Values estimated by a neural network for possibly hypothetical materials

## Fe53Bi (R32)
ML-PBEsol + SOC results
electrical resistivity at 300 K: 35 μΩ-cm

## cubic Cs2NaYI6 (Fm-3m), neutral missing yttrium atom (V(Y)), yttrium chemical potential at its upper limit
ML-r²SCAN+rVV10 results
defect formation energy: 9.3 eV